Estimated by a model fitted to DFT

Compound	Functional	Remark	Work of separation [J/m²]
Pm-3m Cu3Au(100) on P6/mmm BaAg5(11-21)	estimated r2SCAN+rVV10	-	2.34
FeRh (111) grown on cubic TaN (100)	estimated r2SCAN+rVV10	-	2.79
Pt5Se4 (001) grown on tetragonal YSi2 (001)	estimated r2SCAN+rVV10	-	1.54
SrRuO3 (100) grown on TaC (100)	estimated r2SCAN+rVV10	-	2.07
Mo2C (101) grown on TlBiS2 (0001)	estimated r2SCAN+rVV10	this method failed a lab check: work of separation	1.27
P63/mmc Sm(0001) on Fm-3m Mg2Ge(110)	estimated r2SCAN+rVV10	this method failed a lab check: work of separation	1.73
NiAl (110) grown on Hf5Al3N (10-11)	estimated r2SCAN+rVV10	-	3.02
Fe4N (100) grown on HoS (100)	estimated r2SCAN+rVV10	-	2.54
P4/mmm TiAlN2(001) [rock salt (100)] on Im-3m Li(100)	estimated r2SCAN+rVV10	-	1.36
P-31m Ta2N(10-10) on Pm-3m K3OI(110)	estimated r2SCAN+rVV10	this method failed a lab check: work of separation	1.04
Ta2C (0001) grown on K2Pt (111)	estimated r2SCAN+rVV10	this method failed a lab check: work of separation	2.08
Pm-3m YMg(111) on P-6m2 InSe(0001)	estimated r2SCAN+rVV10	this method failed a lab check: work of separation	2.25
TiB2 (10-11) grown on TiNiSn (110)	estimated r2SCAN+rVV10	this method failed a lab check: work of separation	3.42
Co2FeAl (110) grown on RuO2 (100)	estimated r2SCAN+rVV10	-	3.03
Mg2Ge (110) grown on Ga2Se3 (010)	estimated r2SCAN+rVV10	-	0.96
TaP (001) grown on Ho (10-10)	estimated r2SCAN+rVV10	-	3.87
CuSe2 (010) grown on CdZnTe2 (100) [zincblende (110)]	estimated r2SCAN+rVV10	this method failed a lab check: work of separation	0.28
Fm-3m Cu(110) on Pm-3m PrCd(111)	estimated r2SCAN+rVV10	-	2.58
Pt3Si (110) grown on YMg (110)	estimated r2SCAN+rVV10	-	3.77
HfB12 (100) grown on Cs2S (100)	estimated r2SCAN+rVV10	this method failed a lab check: work of separation	0.61
PdCoO2 (01-12) grown on Ni (110)	estimated r2SCAN+rVV10	-	2.69
ScGe (111) grown on hexagonal GaN (11-20)	estimated r2SCAN+rVV10	this method failed a lab check: work of separation	2.16
Rh (100) grown on HfW2 (100)	estimated r2SCAN+rVV10	-	6.13
ZrNi3 (0001) grown on Cu (100)	estimated r2SCAN+rVV10	-	3.64
Na2S (110) grown on Ca4Bi2O (001)	estimated r2SCAN+rVV10	-	0.48
R-3m Pt3Te4(0001) on P-3m1 Nd2O2S(0001)	estimated r2SCAN+rVV10	this method failed a lab check: work of separation	0.64
P-62m TaN(11-20) on Im-3m Fe(100)	estimated r2SCAN+rVV10	-	3.86
monoclinic HfO2 (10-1) grown on Th3N4 (0001)	estimated r2SCAN+rVV10	-	1.96
Nb (110)/diamond-structured C (111)	estimated r2SCAN+rVV10	this method failed its lab check	2.98
Pt2Ge (10-10) grown on CdBr2 (0001)	estimated r2SCAN+rVV10	this method failed a lab check: work of separation	0.34
Cmcm CrB(111) on Fm-3m KI(100)	estimated r2SCAN+rVV10	this method failed a lab check: work of separation	0.42
P63/mmc Hf2S(0001) on P63/mmc Zr3Al3C5(0001)	estimated r2SCAN+rVV10	-	4.3